Surrogate-model predictions

wurtzite GaN in P63mc, 1NN complex of a single Ba atom replacing Ga with the V_Ga defect by ML-HSE06 (remark: shallow levels aren't counted) -> transition level below conduction band (0/-1) 1.45 eV
m-ZrO2, one P atom in place of a host O atom as a nearest neighbour of substitutional La on the Zr site by ML-predicted HSE06 (remark: shallow levels aren't counted) -> transition level above valence band (+1/0) 2.7 eV
garnet Y3Al5O12, interstitial Pd in the +2 charge state by surrogate HSE06 -> rate-limiting migration barrier 0.96 eV
HfO2 in Pca21, Mo on Hf's site next to Ti on Hf's site by ML-predicted HSE06 (remark: shallow levels aren't counted) -> ε(-2/-3) above the valence band maximum 5.3 eV
4H-SiC, nearest-neighbor pair of interstitial F and a Bi atom occupying a C site by surrogate HSE06 -> binding energy (positive if they attract) (Bi_C(+2) + F_i(-1) → Bi_C–F_i(+1)) 1.71 eV
BN in P63/mmc, migration of interstitial copper, hexagonal, charge +2 by surrogate r2SCAN -> migration barrier 0.28 eV
zinc-blende InP, nearest-neighbor pair of Ta substituting for In and B on the In site by ML-estimated HSE06 (remark: shallow levels aren't counted) -> +1/0 thermodynamic level below the CBM 0.17 eV
bixbyite In2O3 in Ia-3, one Sn atom in place of a host In atom immediately neighbouring Lu substituting for In by ML-estimated HSE06 -> binding energy when E_F lies at the host's own trapped hole's level 0.01 eV